Machine-learning estimates, not calculations

According to estimated DFT-HSE06, Lu on the Hf site neighboring an interstitial vanadium atom in monoclinic HfO2 has a pairing energy (Lu_Hf^- + vanadium_i^3+ → (Lu_Hf-vanadium_i)^2+, positive means attraction) of 0.93 eV.
At the ML-HSE06 level, one Cu atom in an interstitial position and substitutional C on the Al site on neighbouring sites in α-Al2O3 shows a reaction energy gain for C_Al(0) + Cu_i(+1) → C_Al–Cu_i(+1) of 1.94 eV.
According to ML-estimated HSE06, Ga replacing a C atom beside substitutional Ag on the C sublattice in C (Fd-3m) has a binding energy for Ag_C(+1) + Ga_C(-1) → Ag_C–Ga_C(0) of 4.3 eV.
At the surrogate HSE06 level, the nearest-neighbour pair of the F_i defect and the Ag-on-Ga substitution in wurtzite GaN shows a binding energy of the +1 complex of 0.72 eV.
At the ML-HSE06 level, beryllium in place of one germanium atom next to a C_O substitution in rutile GeO2 shows a binding energy (positive if they attract) (between neutral defects) of 3.92 eV.
At the surrogate HSE06 level, a complex of a bromine atom occupying an oxygen site and a hydrogen interstitial in HfZrO4 (Pc) (an ordered alloy) shows a stabilization energy of the pair in Br_O(+1) + H_i(+1) → Br_O–H_i(+2) of 0 eV.
At the ML-predicted HSE06 level, carbon substituting for nitrogen next to a potassium atom at an interstitial site in wurtzite AlN shows a binding energy (positive if they attract) (C_N(0) + K_i(+1) → C_N–K_i(+1)) of 0.47 eV.
At the estimated HSE06 level, the first-neighbour pair formed by a single Cu interstitial and Sc occupying one Si site in 4H-SiC shows a neutral-state association energy of 3.3 eV.
According to estimated HSE06, Hf on Si's site next to Nb on Si's site in α-quartz SiO2 has a fixed-charge binding energy for Hf_Si(0) + Nb_Si(-1) → Hf_Si–Nb_Si(-1) of 0.64 eV.
At the ML-predicted HSE06 level, the N_O substitutional defect directly beside Cd on the Cu sublattice in cuprite Cu2O shows an energy lowering upon pairing, Cd_Cu(+1) + N_O(-1) → Cd_Cu–N_O(0) of 1.02 eV.
According to ML-predicted HSE06, a complex of Ti at a Ga site and a Fe atom at an interstitial site in β-Ga2O3 has a pair binding energy at total charge 0 of 0.03 eV.
At the ML-predicted HSE06 level, As at a site normally held by Si with substitutional Hf on the Si site as its nearest neighbour in silicon shows a binding energy when E_F lies at the conduction band's bottom of 0.32 eV.
According to ML-predicted HSE06, the first-neighbour pair formed by an extra Na atom between lattice sites and the Na interstitial in h-BN has an association energy for Na_i(0) + Na_i(0) → Na_i–Na_i(0) of 2.19 eV.
At the ML-predicted HSE06 level, the nearest-neighbour pair of one Cu atom in place of a host Ga atom and La occupying one Ga site in ZB GaAs shows a fixed-charge binding energy for Cu_Ga(-2) + La_Ga(0) → Cu_Ga–La_Ga(-2) of 0.12 eV.
According to ML-HSE06, the P_O-Mn_i complex in bixbyite In2O3 has a binding energy of the pair in charge state +2 of 1.3 eV.
At the ML-estimated HSE06 level, Mn on La's site next to interstitial Fe in hexagonal La2O3 shows a binding energy (positive if they attract) (Mn_La(-3) + Fe_i(0) → Mn_La–Fe_i(-3)) of 0.91 eV.
According to ML-predicted HSE06, the nearest-neighbour pair of substitutional As on the In site and substitutional Ti on the In site in zinc-blende InP has an association energy for As_In(0) + Ti_In(0) → As_In–Ti_In(0) of 0.19 eV.
According to ML-estimated HSE06, the nearest-neighbour pair of a single Ti atom replacing Zn and B substituting for In in crystalline InGaZnO4, with Ga and Zn ordered in rows has an energy lowering upon pairing, B_In(0) + Ti_Zn(+2) → B_In–Ti_Zn(+2) of 0.28 eV.
At the estimated HSE06 level, the first-neighbour pair formed by the Mn interstitial and substitutional Si on the Mo site in 2H-MoS2 (P63/mmc) shows a binding energy (positive if they attract) (Fermi level at the valence band's top) of 1.43 eV.
At the surrogate HSE06 level, O on F's site next to interstitial Cr in CaF2 (Fm-3m) shows a binding energy (positive if they attract) (O_F(+1) + Cr_i(+2) → O_F–Cr_i(+3)) of 0.4 eV.
According to ML-HSE06, Ti on Ga's site next to interstitial C in zinc-blende GaP has a fixed-charge binding energy for Ti_Ga(0) + C_i(-1) → Ti_Ga–C_i(-1) of 1.2 eV.
At the surrogate HSE06 level, Nb on Zn's site next to interstitial Cr in wurtzite ZnO shows a pair binding energy (Nb_Zn(+1) + Cr_i(0) → Nb_Zn–Cr_i(+1)) of 0.6 eV.
According to ML-HSE06, the nearest-neighbour configuration of the Fe interstitial and Ca on the W sublattice in 2H-WS2 has a binding energy, neutral complex from neutral partners of 2.9 eV.
According to ML-predicted HSE06, a Ta_Si substitution beside Sr in place of one Si atom in zircon-type ZrSiO4 has a binding energy of the complex formed via Sr_Si(-1) + Ta_Si(+1) → Sr_Si–Ta_Si(0) of 0.58 eV.
According to ML-estimated HSE06, the F_O-Cl_i pair in bixbyite Y2O3 has a fixed-charge binding energy for F_O(-1) + Cl_i(-1) → F_O–Cl_i(-2) of 0.42 eV.
At the estimated HSE06 level, the nearest-neighbour pair of As at a site normally held by N and one F atom in an interstitial position in orthorhombic Si2N2O shows a charge-neutral pair binding energy of 2.16 eV.
According to ML-estimated HSE06, the P_Hf-Zn_Si pair in HfSiO4 (I41/amd) has a binding energy (Fermi level at the conduction band's bottom) of -1.41 eV.
According to surrogate HSE06, In on the Zr sublattice adjacent to substitutional C on the O site in monoclinic ZrO2 has a complex binding energy, C_O(+6) + In_Zr(-1) → C_O–In_Zr(+5) of 1.72 eV.
According to ML-predicted HSE06, the nearest-neighbour pair of B on the Sn sublattice and Sr on the Sn sublattice in cassiterite (SnO2) has a binding energy of the pair in charge state 0 of 1.87 eV.
At the ML-predicted HSE06 level, the nearest-neighbour configuration of a single Cl atom replacing Se and F on the Se sublattice in bulk 2H-WSe2 shows a pair binding energy at total charge +2 of 0.02 eV.
At the ML-HSE06 level, a nearest-neighbor pair of magnesium on the silicon site and substitutional lithium on the silicon sublattice in beta-Si3N4 (P63/m) shows a pair binding energy (Li_Si(0) + Mg_Si(-1) → Li_Si–Mg_Si(-1)) of 1.21 eV.